Learned estimates of DFT results for known or invented materials.

| crystal | symmetry | theory | remark | result |
|---|---|---|---|---|
| ErS contact on Si(001) | - | ML-r2SCAN meta-GGA | - | interfacial energy 0.74 J/m^2 |
| S53Al25Se16B6 glass | - | ML-r2SCAN+rVV10 | a learned potential made the glass | modulus of elasticity 27.5 GPa |
| monoclinic CsTlF2 | C2/m | ML-r2SCAN meta-GGA | - | electron effective mass m* 0.67 m_0 |
| Cs5CuGaSb3 | R3m | ML-HSE06 with spin-orbit coupling where it matters, over all directions | - | electron effective mass m* 0.52 m_0 |